Surrogate-model predictions for real and hypothetical materials (not simulated directly):

At the ML-r2SCAN level, a Ba₉Cu₄Ge₂Se₃(011) slab (P1̄, No. 2) shows a WF of 2.05 eV.
According to ML-r²SCAN+U, Mg₃Ti₃SnGeSe₄O₂₄ (P2₁, No. 4) has an electron effective mass m* of 3.6 m0.